Machine-learning estimates, not calculations

Compound, Theory, Remark, Work of separation W_sep [J/m²]
I4/mcm Ta2Ni(110) on Pc Ag2ZnSiO4(010), surrogate r²SCAN+rVV10, this method failed a lab check: work of separation, 3.51
Ti2AlN(10-10) [P63/mmc]/TbTe(100) [Fm-3m], surrogate r²SCAN+rVV10, -, 1.06
NbP(001) [I41md]/Rh2P(100) [Fm-3m], surrogate r²SCAN+rVV10, -, 4.76
P63/mmc Cr2AlC(10-10) on I4/mmm Pa(110), surrogate r²SCAN+rVV10, -, 3.47
YMg(100) [Pm-3m]/ZrC(100) [Fm-3m], surrogate r²SCAN+rVV10, -, 2.16
TiAlN2(001) [P4/mmm] [rock salt (100)]/VFeSb(100) [F-43m], surrogate r²SCAN+rVV10, this method failed a lab check: work of separation, 3.12
LaCd(110) [Pm-3m]/Nb3Sn(110) [Pm-3n], surrogate r²SCAN+rVV10, -, 2.88
P63/mmc Pt2Si3(0001) on Pnnm InS(010), surrogate r²SCAN+rVV10, this method failed a lab check: work of separation, 1.46